crystal, functional, remark, result
"In₀.₄₃₇₅Ga₀.₅₆₂₅As₀.₁₈₇₅P₀.₈₁₂₅/ZnCdS (43.75% Zn) heterostructure, (110) orientation, at the in-plane lattice constant of In₀.₃₁₂₅Al₀.₂₅Ga₀.₄₃₇₅As", ML-HSE06+SOC, this method failed a lab check, conduction-band offset (Zn₀.₄₃₇₅Cd₀.₅₆₂₅S minus In₀.₄₃₇₅Ga₀.₅₆₂₅As₀.₁₈₇₅P₀.₈₁₂₅) -0.19 eV
In0.75Al0.1875Ga0.0625As0.625Sb0.375/In0.6875Ga0.3125As0.6875P0.3125 on InAs(001), ML-HSE06+SOC, this method failed a lab check, conduction-band offset (In₀.₆₈₇₅Ga₀.₃₁₂₅As₀.₆₈₇₅P₀.₃₁₂₅ minus In₀.₇₅Al₀.₁₈₇₅Ga₀.₀₆₂₅As₀.₆₂₅Sb₀.₃₇₅) -0.24 eV
"CdTe/ZnMgTe (6.25% Zn) heterostructure, (110) orientation, at the in-plane lattice constant of CdTe", ML-HSE06+SOC, this method failed a lab check, conduction-band offset (Zn₀.₀₆₂₅Mg₀.₉₃₇₅Te minus CdTe) 0.86 eV
"In₀.₄₃₇₅Al₀.₅₆₂₅As₀.₆₂₅P₀.₃₇₅/InGaAs (25% In) heterostructure, (001) orientation, at the in-plane lattice constant of In₀.₂₅Al₀.₇₅As", ML-HSE06+SOC, this method failed a lab check, conduction-band offset (In₀.₂₅Ga₀.₇₅As minus In₀.₄₃₇₅Al₀.₅₆₂₅As₀.₆₂₅P₀.₃₇₅) -0.64 eV